{"formula": "(10-10)-oriented La4VOSe6 surface", "sg": "P6_3mc, no. 186", "case": "from the bulk band edges", "xc": "ML-hybrid DFT (HSE06)", "ionization potential [eV]": 5.4}
{"formula": "(112)-oriented Ca2Mg2ThGe3O12 surface", "sg": "Ibca, no. 73", "case": "from the bulk band edges", "xc": "ML-DFT (r2SCAN)", "ionization potential [eV]": 6.8}
{"formula": "(001)-oriented BaSb2Se2 surface", "sg": "Pnma, no. 62", "case": "from the bulk band edges", "xc": "ML-r2SCAN+rVV10", "ionization potential [eV]": 4.7}
{"formula": "(01-1)-oriented Be3ZnCd4Se2S6 surface", "sg": "P-1, no. 2", "case": "from the bulk band edges", "xc": "ML-hybrid DFT (HSE06)", "ionization potential [eV]": 6.6}
{"formula": "(112)-oriented Ti7VO16 surface", "sg": "Immm, no. 71", "case": "from the bulk band edges", "xc": "ML-DFT (r2SCAN)", "ionization potential [eV]": 6.4}
{"formula": "(010)-oriented Mn2Te2O7F2 surface", "sg": "Amm2, no. 38", "case": "from the bulk band edges", "xc": "ML-r2SCAN+U+rVV10", "ionization potential [eV]": 7.0}
{"formula": "BaSr2Cu2Si2O9", "sg": "Pbam", "case": "(130) surface, from the bulk band edges", "xc": "ML-DFT (r2SCAN)", "ionization potential [eV]": 5.2}
{"formula": "(100)-oriented Cs2O2·8H2O surface", "sg": "C2/c, no. 15", "case": "from the bulk band edges", "xc": "ML-r2SCAN+rVV10", "ionization potential [eV]": 4.9}
{"formula": "(103)-oriented Ba2Mg3As2O2 surface", "sg": "I4/mmm, no. 139", "case": "from the bulk band edges", "xc": "ML-hybrid DFT (HSE06)", "ionization potential [eV]": 3.6}
{"formula": "(110)-oriented BaMnPb2F12 surface", "sg": "I-4, no. 82", "case": "from the bulk band edges", "xc": "ML-r2SCAN+U", "ionization potential [eV]": 8.4}
{"formula": "(01-1)-oriented BaSrAmTa3O11 surface", "sg": "P-1, no. 2", "case": "from the bulk band edges", "xc": "ML-hybrid DFT (HSE06)", "ionization potential [eV]": 6.1}
{"formula": "(001)-oriented BaYAuO3 surface", "sg": "Cmcm, no. 63", "case": "from the bulk band edges", "xc": "ML-DFT (r2SCAN)", "ionization potential [eV]": 4.3}
{"formula": "(001)-oriented Ca2ZnF6 surface", "sg": "Cmce, no. 64", "case": "from the bulk band edges", "xc": "ML-hybrid DFT (HSE06)", "ionization potential [eV]": 9.3}
{"formula": "Ca2CuO2I2", "sg": "P4/mcc", "case": "(210) surface, from the bulk band edges", "xc": "ML-r2SCAN+U", "ionization potential [eV]": 5.3}
{"formula": "(112)-oriented NaLuF4 surface", "sg": "P4/nbm, no. 125", "case": "from the bulk band edges", "xc": "ML-DFT (r2SCAN)", "ionization potential [eV]": 9.1}
{"formula": "(331)-oriented RaGeF6 surface", "sg": "F-43m, no. 216", "case": "from the bulk band edges", "xc": "ML-hybrid DFT (HSE06)", "ionization potential [eV]": 10.9}